Sr2InBi2AsO8 in P-3, trigonal, point defect F_O / ML-r²SCAN with HSE06 band edges (remark: further charges may be stable) / trap level E_t − E_v (+/0) 2.46 eV
MnInCr4S8 in F-43m, cubic / ML-DFT (r2SCAN) / bulk resistivity at room temperature 86 uOhm cm
SrBiS(BS3) in Pnma, orthorhombic, Sr_Bi + Bi_Sr antisite pair, charge: 0 / ML-DFT (r2SCAN) / energy cost of swapping two nearby atoms 0.66 eV
chromic phosphate (CrPO4) in C2/m, monoclinic, (20-1) facet, from the bulk band edges / ML-hybrid DFT (HSE06) / valence band maximum below the vacuum level 9.26 eV
Na4Al3Ge3Nb5O25 in P1, triclinic / ML-DFT (r2SCAN) / total (electronic + ionic) dielectric constant 24.7
nickel monoaluminide (110)/boron oxide (01−11) (trigonal boria structure) / ML-r²SCAN+rVV10 (remark: this method failed a lab check) / reversible work per unit area to separate the interface into two free surfaces 0.27 J/m²
In0.51Hf0.35Zn0.14O1.605 glass / ML-r²SCAN+rVV10 (remark: a learned potential made the glass) / formation energy relative to the pure elements -2.51 eV per atom
hexagonal tungsten mononitride (10-10)/chalcopyrite copper aluminum ditelluride (001) / ML-r²SCAN+rVV10 with HSE06 band edges (remark: this method failed a lab check) / barrier height Φ_Bn 1.24 eV
monolayer TiS3 on VSe2 / ML-r²SCAN+rVV10 / work of separation without relaxation 0.31 J/m²
monoclinic vanadium pentoxide (001)/cubic strontium titanate (110) / ML-r²SCAN+rVV10 (remark: this method failed a lab check) / work per unit area to separate the interface into two free surfaces 0.47 J/m²
SrNi2B2C in I4/mmm, tetragonal, B_Ni + Ni_B antisite pair, charge: 0 / ML-DFT (r2SCAN) / energy cost of swapping two nearby atoms 3.10 eV
amorphous SiO2–HfO2 dielectric stack incorporating a layer of Ag–Mg–O with cation fractions of 75% Ag and 25% Mg / ML-DFT (r2SCAN) (remark: a learned potential made the glass; this method failed a lab check; the HfO2 is largely crystalline) / gate threshold voltage shift -0.859 V